Estimated by a model fitted to DFT

According to estimated r2SCAN+rVV10, P6/mmm LaGa$_{2}$(0001) grown on F$\bar{4}$3m CuCl(110) (remark: this method failed a lab check: work of separation) has a work of separation of 2.13 J/m².

According to estimated r2SCAN+rVV10, Fm$\bar{3}$m Co$_{2}$MnGa(111) grown on Pnma NiGe(101) has a work of separation of 3.99 J/m².

According to estimated r2SCAN+rVV10, Pm$\bar{3}$m ScPd$_{3}$(111) grown on P6/mmm BaAg$_{5}$(0001) has a work of separation of 2.55 J/m².

At the estimated r2SCAN+rVV10 level, P4/mbm KAlF4(001) on R-3m GaGeTe(0001) shows a work of separation of 0.14 J/m².